Y$_{2}$CrPt$_{9}$ (space group No. 123) by ML-r2SCAN => reflectance (550 nm) 55.9 %
CePd2In7 (space group I4/mmm, #139) by ML-r2SCAN => largest spin moment within a sphere 0.95 μB
Ba$_{19}$HgSb$_{10}$As$_{3}$ (space group No. 1) by ML-r2SCAN+rVV10 => isochoric specific heat at 298 K 0.190 J/(g K)
Be15Al4O21 (space group P31m) by ML-r2SCAN => r2SCAN gap without the coupling 6.98 eV
Sr$_{2}$NiTeO$_{6}$ (space group No. 2) by ML-r2SCAN+U => estimated least direct gap slope with log volume -5.01 eV
Rh$_{4}$Sn$_{3}$As (space group No. 6) by ML-r2SCAN => interband ε2 (5 eV) 10.9
MgHgSnS$_{4}$ (space group No. 82) by ML-r2SCAN+rVV10 and r2SCAN => largest shear thickness coupling k2 6.4 %
Sr$_{2}$GeSe$_{3}$ (space group No. 164) by ML-r2SCAN+rVV10 => universal anisotropy index 0.92
Ba$_{4}$Pt$_{3}$ (space group No. 166) by ML-r2SCAN => density 8.12 g/cm³
EuPdAu$_{2}$ (space group No. 123) by ML-r2SCAN => rms Fermi velocity 5.75 ×10⁵ m/s
Zr5W (space group Imm2) by ML-r2SCAN => states at the Fermi level 1.12 per eV per atom
LaTb$_{4}$Ca (space group No. 123) by ML-r2SCAN => elastic constant (C66) 15.8 GPa
Sr$_{2}$Ag$_{2}$NiO$_{2}$Se$_{2}$ (space group No. 139) by ML-r2SCAN => Curie Weiss temperature -426 K
In$_{2}$SnO$_{5}$ (space group No. 194), neutral vacancy on the oxygen sublattice, O-rich by ML-r2SCAN => change of net moment -0.01 μB
RbCu3O4 (space group C2/m) by ML-HSE06 => estimated least direct gap 2.24 eV
Ca$_{8}$Cu$_{4}$Ag$_{4}$S$_{5}$O$_{15}$ (space group No. 8) by ML-r2SCAN => transverse sound speed 2.68 km/s
Zr7B3 (space group P-3m1) by ML-r2SCAN => Debye temperature 388 K
germanium selenide (space group No. 70) by ML-r2SCAN => cohesive energy 3.42 eV/atom
K$_{2}$AgInF$_{6}$ (space group No. 8) by ML-r2SCAN => estimated least direct gap with spin-orbit coupling 2.60 eV
ZnTi$_{4}$Se$_{2}$S (space group No. 10) by ML-r2SCAN => rms Fermi velocity 2.77 ×10⁵ m/s
Cu$_{3}$S$_{2}$ (space group No. 8) by ML-r2SCAN => interband ε2 (1 eV) 6.7
ErIrB$_{4}$ (space group No. 55) by ML-r2SCAN => states at Fermi level 0.186 per eV per atom
Fe3Co2Sc3 (space group Immm) by ML-r2SCAN => sunlight absorbed by an opaque piece 42.9 %
Sr$_{3}$Co$_{7}$Zn$_{2}$ (space group No. 166) by ML-r2SCAN => absorption of a small sphere in water (700 to 1350 nm) 5.18 μm²/μm³